A fitted model's guesses.

| Crystal | Symmetry | Theory | Result |
|---|---|---|---|
| Ag2HgSiTe2S2 | C2, #5 | ML-r²SCAN, averaged at 300 K, over all directions | mean hole mass 0.81 mₑ |
| C10H9Mo2N3O8 | P-1, #2 | ML-r²SCAN+rVV10 | hole mass 8.8 m_e |
| BaPuBr6 (barium plutonium bromide) | R-3, #148 | ML-r²SCAN+U+rVV10 | hole mass 4.4 m_e |
| NiSnO3 | R3c | ML-r²SCAN+rVV10, averaged at 300 K | mean hole mass 5.6 mₑ |
| Rb2Ca2Be3F12 | P213 | ML-DFT (r2SCAN) | hole mass 40 m_e |
| PaMo2O8 (protactinium molybdenum oxide) | Cm, #8 | ML-DFT (r2SCAN) | hole mass 6.3 m_e |
| trigonal potassium hexafluorogermanate | - | ML-DFT (r2SCAN) | hole mass 12.9 m_e |
| ordered MgTe0.75Se0.25 | R3m, #160 | ML-r²SCAN+rVV10 | hole mass 1.02 m_e |
| SrNb2TlAgO7 | C2/c, #15 | ML-r²SCAN+rVV10 | hole mass 2.27 m_e |
| CsNaCl2 | I-42d | ML-DFT (r2SCAN) | hole mass 4.4 m_e |
| Gd4H12N4O6 | Fmm2, #42 | ML-r²SCAN+rVV10 | hole mass 2.04 m_e |
| KRbLa2Se2S2 | R-3m | ML-r²SCAN+rVV10 | hole mass 1.54 m_e |